Estimates, from a fitted model

For each compound: ML-estimated formation enthalpy per atom [eV/atom]; ML-estimated Young's modulus [GPa]; ML-estimated Debye temperature θ_D [K]; ML-estimated linear coefficient of thermal expansion [10⁻⁶ K⁻¹]; ML-estimated total thermal conductivity [W/(m K)]
Fe₃Al₂Eu₃O₁₂ = -2.84, 200, 497, 7.2, 4.50
TlBaF₃ = -3.13, 36.7, 181, 22, 1.03
Be₃Er₃SrH₃O₁₀ = -2.98, 158, 483, 10, 2.13
CrI₃N₂ = -0.11, 23.1, 140, 26, 2.18
NiH₂ = 0.01, 158, 589, 15, 40.3
Cl7DySr2 = -2.77, 37.9, 224, 25, 0.82
NbSb = -0.38, 178, 341, 9, 9.7
SSe3 [P21/m] = 0.00, 23.7, 154, 30, 1.38
PO2 = -2.17, 43.7, 350, 23, 5.0
Cr₁₂CaS₁₉ = -0.98, 112, 404, 11, 2.79
Ga₂Sr₃N₄ = -0.83, 131, 389, 11, 2.96
K3LaCl6 = -2.43, 20.8, 195, 31, 1.04
tetragonal Bi₂Co [I4/mmm, No. 139] = 0.09, 84, 188, 16, 2.31
Nb₀.₈Ti₀.₂N = -1.33, 433, 538, 7.4, 41.1
LaSi₃ = -0.51, 123, 405, 13, 18.6
S₂Cl = -0.17, 13.4, 170, 37, 2.13